This document contains no calculations or measurements, only machine-learned estimates of what each named method would give. Some random noise has been added.

The ML-estimated HSE06 functional places the pair binding energy (neutral charge states, negative if unbound) for a defect pair in monolayer MoSe<sub>2</sub> with substitutional bismuth on the Mo site next to one tin atom in place of a host Mo atom at 1.0 eV.
In the case of a pair made of Zr at an interstitial site and Cl at an interstitial site in 3C-GaP, the association energy (neutral defects, energy cost of separating the pair) from ML-estimated HSE06 is 1.7 eV.
At the ML-estimated HSE06 level, the binding energy Eb for neutral defects (positive means attraction) for the complex formed by a Sb-on-Se substitution and a Si-on-Zn substitution in zinc-blende ZnSe (F-43m) is 3.3 eV.
Next is the V_W–Na_W complex in tungstenite (WS2) (P6_3/mmc), where ML-estimated HSE06 puts the E_bind (positive means attraction) for neutral pair from neutral constituents at 0.54 eV.
What does ML-estimated HSE06 give for the binding energy (positive if they attract) (between neutral defects) of the P_O-Li_In complex in cubic In₂O₃? 3.2 eV.
